Estimated by a model fitted to DFT

Crystal	Theory	Remark	Result
Cu(111) [Fm-3m]/MgAl2C2(0001) [P-3m1]	ML-r2SCAN+rVV10	this method failed a lab check: work of separation	separation work 2.03 J/m^2
IrGe(011) [Pnma]/Mg(0001) [P6_3/mmc]	ML-r2SCAN+rVV10	-	separation work 2.24 J/m^2
O-terminated PtCoO2(0001)–Pt3Sn(111) interface	ML-r2SCAN+rVV10	this method has passed no lab check, and failed one on pairs that react	ideal work of separation (W_sep) 2.72 J/m^2
YSi(001) [Cmcm]/Hf(0001) [P6_3/mmc]	ML-r2SCAN+rVV10	-	separation work 2.81 J/m^2
Fm-3m TaN(100) on I4/mcm Zr2Si(101)	ML-r2SCAN+rVV10	-	separation work 2.52 J/m^2
Li(111) [Im-3m]/Al(110) [Fm-3m]	ML-r2SCAN+rVV10	-	separation work 1.65 J/m^2
TmIn3(110) [Pm-3m]/Pt(100) [Fm-3m]	ML-r2SCAN+rVV10	-	separation work 4.11 J/m^2
C2/m Sr2Ru3O10(10-1) on Im-3m Fe(100)	ML-r2SCAN+rVV10	-	separation work 4 J/m^2
Ti6Ge5(010) [Ibam]/Dy(10-10) [P6_3/mmc]	ML-r2SCAN+rVV10	-	separation work 2.64 J/m^2
RuAl(111) [Pm-3m]/Pd(100) [Fm-3m]	ML-r2SCAN+rVV10	-	separation work 4.44 J/m^2
Ti2O(0001) [P-3m1]/AlAs(110) [F-43m]	ML-r2SCAN+rVV10	this method failed a lab check: work of separation	separation work 2.73 J/m^2
Fm-3m Cu(100) on P4/nmm NdSF(001)	ML-r2SCAN+rVV10	this method failed a lab check: work of separation	separation work 1.32 J/m^2
BaAg2(112) [Imma]/NiSi2(110) [Fm-3m]	ML-r2SCAN+rVV10	-	separation work 1.68 J/m^2
TbZn(110) [Pm-3m]/PdAs2(100) [Pa-3]	ML-r2SCAN+rVV10	-	separation work 2.54 J/m^2
HoRh(100) [Pm-3m]/Nb2Se3(10-1) [P2_1/m]	ML-r2SCAN+rVV10	-	separation work 2.21 J/m^2
Ta2C(0001) [P-3m1]/Pd4S(100) [P-42_1c]	ML-r2SCAN+rVV10	-	separation work 4.98 J/m^2